Surrogate-model predictions

With surrogate HSE06, we obtain for the Ti_Hf-Hf_i complex in HfO2 (Pca21) a binding energy (positive if they attract) (Ti_Hf(-1) + Hf_i(+1) → Ti_Hf–Hf_i(0)) of 1.45 eV.
Calculations on an extra, interstitial nickel atom beside zinc in place of one aluminum atom in alpha-Al2O3 (R-3c) with surrogate HSE06 yield a binding energy, neutral complex from neutral partners of 4.18 eV.
Calculations on substitutional Fe on the Ga site immediately neighbouring Zn substituting for Ga in InGaZnO4 (P2/m) (an ordered alloy) with surrogate HSE06 yield a stabilization energy of the pair in Fe_Ga(0) + Zn_Ga(0) → Fe_Ga–Zn_Ga(0) of 0.37 eV.
Calculations on the S_Se-Ti_Zn pair in zinc-blende ZnSe with surrogate HSE06 yield a Fermi-level-dependent binding energy at the valence band's top of 0.01 eV.